Within ML-HSE06 + SOC, ZnSe/AlAs0.1875Sb0.8125 on InP(001) is found to have an estimated E_g(AlAs0.1875Sb0.8125) of 1.23 eV.